Estimated by a model fitted to DFT

ML-hybrid DFT (HSE06) predicts that Sr on Ga's site next to Ta on Ga's site in zinc-blende GaAs (F-43m) (remark: shallow levels aren't counted) has a (0/+) CTL below the CBM of 0.44 eV.
ML-hybrid DFT (HSE06) predicts that the Cu-Cd pair ($\mathrm{Cu_{i}}$–$\mathrm{Cd_{Ga}}$) in α-GaN (remark: shallow levels aren't counted) has a (0/+) CTL below the CBM of 2.05 eV.